Predictions of a model fitted to DFT for possibly hypothetical materials (not simulated directly):

ML-r2SCAN meta-GGA run on Ag6InO8Cl (space group Fm-3m) finished: formation energy per atom including spin-orbit coupling = -0.5 eV/atom
ML-r2SCAN meta-GGA run on Rb2LiVO4 (space group Cmc21), T = 300 K finished: CV/V = 1.9 MJ/(m³ K)
ML-r2SCAN meta-GGA run on La2Co(TeO3)4 (space group P21/c) finished: log-log slope of magnetic moment versus volume = 0.0
ML-r2SCAN meta-GGA run on BiAsO3 (space group Pna21) finished: elastic modulus c11 = 68 GPa
ML-r2SCAN meta-GGA run on Cu7O4 (space group Pnma) finished: ε2^inter(0.75 eV) = 4.3
ML-r2SCAN meta-GGA run on BaIrF6 (space group Fm-3m), (110) surface finished: predicted Eg,surf = 0.2 eV
ML-r2SCAN meta-GGA run on SmCu2ScO4 (space group P-3m1) finished: total IR intensity = 5532 km/mol
ML-r2SCAN meta-GGA run on PrRu2B2 (space group Fddd) (remark: 4f moments left out) finished: transport spin polarization Pt = -2 %
ML-HSE06 hybrid DFT run on SbS(VS4) (space group C2/c) finished: predicted lowest direct energy gap with spin–orbit effects = 1.2 eV
ML-r²SCAN+rVV10 run on SrCa2Se3 (space group Immm) finished: elastic modulus c11 = 101 GPa
ML-r2SCAN meta-GGA run on Ta21Ga8Fe14C29 (space group P-4m2) finished: mass density = 11 g/cm^3
ML-r²SCAN+rVV10 run on Hf4Bi2N (space group I4/mmm) finished: daylight transmission at 10 nm thickness = 29 %
ML-r2SCAN meta-GGA run on Y2ZnP (space group P21/m) finished: ε2^inter(1.25 eV) = 14
ML-r²SCAN+rVV10 run on MgTe(11-20) [P63mc]/GeS(100) [Pnma] stack finished: interface dipole potential step ΔV = 0.4 eV
ML-r²SCAN+rVV10 run on Ca6P2N (space group P63/mmc) finished: elastic modulus c44 = 19 GPa
ML-r²SCAN shifted to the HSE06 gap with spin–orbit coupling run on PdAs2S4 (space group Pca21) finished: α_dir(589 nm) = 6 per μm
ML-HSE06 hybrid DFT run on Sc2AlFeMoWO12 (space group P-1) finished: μ0M = 0.00 T
ML-r2SCAN meta-GGA run on Ba2CuHf3 (space group Fmmm) finished: lowest plasmon energy = 10 eV
ML-HSE06 hybrid DFT run on Ca3VN3 (space group Cmcm), H interstitial defect (H_{i}) (remark: further charges may be stable) finished: (+/0) level's depth below the conduction band minimum = 0.9 eV
ML-r²SCAN+rVV10 run on Sc3Al8SeO3 (space group Fm-3m) (remark: probably metallic, and in good metals electrons carry most of the heat) finished: minimum lattice thermal conductivity κ_min = 1.4 W/m-K
ML-r²SCAN with spin–orbit coupling run on Li2CdV4O12 (space group Pnma) finished: valence-band linear Rashba/Dresselhaus spin-splitting coefficient = 0.000 eV Å
ML-DFT (PBEsol) run on TiTaN2 (space group Pbcm) finished: mass density = 11 g/cm^3
ML-HSE06 hybrid DFT run on Tl2RaGeTe4 (space group I-42m) finished: predicted Eg (with SOC) = 0.6 eV
ML-r2SCAN meta-GGA run on Eu2CoRu3B4 (space group P-4m2) finished: bulk modulus −V(∂P/∂V) = 107 GPa